- La2Si2O7 (P2_1/m), Mg_La defect: ML-DFT-HSE06 (remark: further charges may be stable) acceptor ionization energy (0/-1) 0.84 eV
- β-Al1.5In0.25Ga0.25O3/β-AlGaO3 on β-Al0.75Ga1.25O3(001): an ML model of a dielectric-dependent hybrid with spin–orbit coupling (remark: this method failed a lab check) VBO (β-Al1.5In0.25Ga0.25O3 − β-AlGaO3) -0.13 eV
- CdGa4S7 (C2): ML-DFT-HSE06 estimated bandgap energy 3.13 eV
- ZnSe(100) (F-43m)/CoF2(100) (P4_2/mnm) interface: ML-r2SCAN+rVV10 with HSE06 band edges VBO (ZnSe − CoF2) 1.80 eV
- La0.5Bi0.5ScO3/KTaO3 on LaGaO3(001): an ML model of a dielectric-dependent hybrid with spin–orbit coupling (remark: this method failed a lab check) CBO (KTaO3 − La0.5Bi0.5ScO3) -1.11 eV
- CoFeY2Se6 (P21/m): ML-DFT-HSE06 estimated bandgap energy 0.29 eV
- Mg5Rh6Te (Cmmm): ML-DFT-r2SCAN bulk modulus K 137 GPa
- SiO2 with a MnPt metal gate: ML-DFT-r2SCAN (remark: a learned potential made the glass; this method failed a lab check) Φm,eff 4.62 eV